Pbca PdSe2(001) on F-43m GaAs(100) by ML-r2SCAN+rVV10 (remark: this method failed a lab check) → work of separation per unit area 0.6 J m⁻²